To the reader: each result here is what a machine-learned model estimates the named functional would give, not a calculation or measurement. Some random noise has been added.

At the ML-r2SCAN level, the segregation energy for the S_i defect at the interface between NiSi and SiGe(100) (remark: an idealized interface) is -2.7 eV.
The ML-HSE06 functional places the E_bind for neutral pair from neutral constituents (energy cost of separating the pair) for Si on N's site next to Ta on B's site in BN (F-43m) at about 3.6 eV.
As for Au(001) in contact with YF<sub>3</sub>(111) across an interface containing 1.7 Cl atoms per square nanometre (remark: not checked against measurements), the interfacial work of separation with ML-r2SCAN comes out at 0.16 J/m2.
ML-HSE06 E_b (neutral pair from neutral constituents, positive means attraction) for the V_F–Sb_F pair in cubic CaF₂: 3.4 eV.
In the case of the Ru_i defect bound to the vacancy-centred Mg2V cluster in diamond-cubic Ge (No. 227), the trapping energy (energy released when the neutral cluster binds one more neutral interstitial) from ML-HSE06 is 2.4 eV.
The E$_b$ (energy released on pairing) for neutral defects that ML-HSE06 assigns to interstitial Nb next to interstitial W in diamond cubic Si (Fd-3m) is about 0.86 eV.
The pairing energy for neutral defects (positive means attraction) for a pair made of Ge on the Ti site and La on the Ti site in rutile (TiO2), according to ML-HSE06, is 0.6 eV.
With the ML-r2SCAN functional, the interface segregation energy (referenced to the dopant inside the semiconductor, negative if the best interface site attracts it) for N at an interstitial site sitting between the a-TaYO<sub>4</sub> film and the Si(100) surface (remark: an idealized interface; a learned potential made the glass) works out to about -0.9 eV.
For reference, the ML-HSE06 binding energy (neutral defects, isolated defects minus complex) for the Li-Mo pair (Li$_\text{Al}$–Mo$_\text{i}$) in rhombohedral lanthanum aluminium oxide is 7.20 eV.
Entry for an extra Ni atom between lattice sites at the interface that Ge(110) forms with CoSi<sub>2</sub> (fluorite type) (remark: an idealized interface): ML-r2SCAN segregation energy (best interface site versus semiconductor bulk, negative values favour pile-up) = about -1.39 eV.
The ML-HSE06 binding energy (positive if they attract) (between neutral defects) for Pt on Si's site next to Sc on Ge's site in zinc-blende SiGe (F-43m, an ordered alloy) is 2.1 eV.
What does ML-HSE06 give for the neutral-interstitial binding energy of the Sc_i defect attached to a vacancy whose nearest neighbours include one Sb in diamond cubic Si? about 3.03 eV.
When a vacancy decorated with one In and three Be on adjacent substitutional sites in diamond-cubic Ge (remark: all defects neutral) is treated with ML-HSE06, the cumulative binding energy is about 2.4 eV.
For the Nb(110)-on-LiF(110) interface carrying an amount of O equivalent to 0.56 ML (remark: not checked against measurements), we find the ML-r2SCAN relaxed interfacial work of separation to be about 0.5 J/m2.
As for Cr on Si's site next to W on Si's site in diamond cubic Si (Fd-3m), the E$_{bind}$ (isolated defects minus complex) for neutral pair from neutral constituents with ML-HSE06 comes out at 1.24 eV.
Here the complex binding energy (neutral defects, isolated defects minus complex) for the V(B)-Nb(i) complex in hexagonal BN is given by ML-HSE06 as 8.75 eV.
If ML-r2SCAN is used for Fe at an interstitial site at the interface of SiGe(100) with an overlayer of a-Ti<sub>0.8</sub>B<sub>0.2</sub>O<sub>1.63</sub>N<sub>0.18</sub> (remark: an idealized interface; a learned potential made the glass), the resulting best-site segregation energy (interface minus semiconductor interior) is -0.30 eV.
